Estimates, from a fitted model

# ML-estimated thermal conductivity κ [W m⁻¹ K⁻¹]; ML-estimated bulk modulus [gigapascals]; ML-estimated Debye temperature [K]; ML-estimated Young's modulus [gigapascals]; ML-estimated melting point [kelvins]
Li0.91Ag0.09InSe2 2.53 34.8 215 42.0 1152
Cs2Zn6Hg3PdSe11 0.51 35.6 179 43.5 1144
Rb3Bi2I6F3 0.309 16.7 123 20.4 756
CsSrI3 0.56 12.9 110 15.5 899
Sr2LiCo2SbP2 11.7 62 319 96 1353
AgSb3F16 1.47 19.1 197 23.8 498
NdSb2 8.2 59 221 80 1488
Ti1.007S1.9Se0.1 3.83 47.0 327 68 1408
K2CsI3 1.17 11.3 115 13.9 873
Yb3Ga5O12 5.9 179 507 223 2124
Mn3Ni2Sn4 10.1 85 290 120 1064
CsLi2I3 0.58 14.3 144 19.3 756
Ca0.4Sr0.6F2 3.95 72 409 91 1567
MgNaCa9Sb4As3 1.31 40.5 277 63 1517
Na0.9K0.1F 7.2 45.6 462 67 1143
CdSiAsP 6.5 78 305 95 1233
Cs2Li2Sb2Se2Te3 0.397 17.2 143 23.0 827
Ca0.22Sr0.78F2 3.60 73 397 90 1578
NaY0.98Er0.02F4 4.56 75 407 86 1156
Rb3Sm2Br9 0.494 14.5 132 19.0 955
Cu3NbS3.1Se0.9 2.99 44.1 283 66 1378
CsFe2AsO4 1.68 46.1 282 57 1215
NdZn3P3 (P63/mmc, no. 194) 3.25 73 353 110 1493
Sc2PbS5 1.62 62 279 80 1472
EuCeSb 1.63 45.3 187 66 1805
SrTe4B2 1.66 26.4 174 34.1 1011
KLi2YPtF10 1.27 44.9 312 56 904
BaZnSiO4 (Pnma, no. 62) 2.19 84 383 98 1731
Cr4Sb3 2.96 72 297 109 1313
Mg0.714In0.156Ga0.039Se (F-43m, no. 216) 2.06 48.7 245 48.6 1450
CuNi2Se2 11.7 89 257 85 1119
La2PdS6 2.20 67 290 79 1441